| Formula | Space group | System | Method | Result |
|---|---|---|---|---|
| (411)-oriented tetragonal Zr3Ti3Ga2GeC3 surface | I4/mmm, tetragonal | - | ML-RPBE | adsorption energy of H by RPBE -0.88 eV |
| K3Ca2CuO6 | C2/m | (131) surface | ML-RPBE | adsorption energy of Cl by RPBE -0.46 eV |
| (101)-oriented orthorhombic Zr5Si4 surface | Pnma, orthorhombic | - | ML-BEEF-vdW, on RPBE's structures | adsorption energy of H by BEEF-vdW -1.14 eV |
| (1-10)-oriented triclinic Al31Ag9 surface | P1, triclinic | - | an ML model of the study of adsorption in HSE06+D4 (starting from r²SCAN+rVV10's structures) | adsorption energy of O by HSE06+D4 -1.92 eV |
| La3CrAs5 | P63/mcm | (11-22) surface | an ML model of the study of adsorption in HSE06+D4 (starting from r²SCAN's structures) | adsorption energy of S by HSE06+D4 -1.69 eV |
| (010)-oriented monoclinic Sc3O4 surface | P2/c, monoclinic | - | ML-RPBE | adsorption energy of OH by RPBE -2.17 eV |
| (20-1)-oriented monoclinic Nb6BN3 surface | P21/m, monoclinic | - | ML-RPBE | adsorption energy of C by RPBE 1.14 eV |
| (40-1)-oriented monoclinic ScIr3Zn9 surface | C2/m, monoclinic | - | ML-RPBE | adsorption energy of H by RPBE -0.42 eV |
| (201)-oriented cubic V6AlGe surface | Pm-3, cubic | - | ML-RPBE | adsorption energy of H by RPBE -0.91 eV |
| (010)-oriented orthorhombic Sc2Zn3In3Ag3Te12 surface | Cmmm, orthorhombic | - | an ML model of the study of adsorption in HSE06+D4 (starting from r²SCAN's structures) | adsorption energy of H by HSE06+D4 0.61 eV |
| (001)-oriented tetragonal MgHgSnO4 surface | P4322, tetragonal | - | an ML model of the study of adsorption in HSE06+D4 (starting from r²SCAN+rVV10's structures) | adsorption energy of O by HSE06+D4 3.53 eV |
| (112)-oriented tetragonal LaAs surface | P4/mmm, tetragonal | - | ML-BEEF-vdW, on RPBE's structures | adsorption energy of CO by BEEF-vdW -0.82 eV |
| (110)-oriented monoclinic Na2In2S3 surface | C2/m, monoclinic | - | an ML model of the study of adsorption in HSE06 (starting from r²SCAN+rVV10's structures) | adsorption energy of CO by HSE06 -0.17 eV |
| (0001)-oriented hexagonal Co3InPb2 surface | P6/mmm, hexagonal | - | an ML model of the study of adsorption in HSE06 (starting from r²SCAN's structures) | adsorption energy of H by HSE06 -0.78 eV |
| Nb5V2Fe2Au2 | P63mc | (10-10) surface | ML-DFT (r2SCAN) | adsorption energy of H by r2SCAN -1.04 eV |
| (20-21)-oriented hexagonal Hf surface | P63/mmc, hexagonal | - | ML-RPBE | adsorption energy of Cl by RPBE -2.55 eV |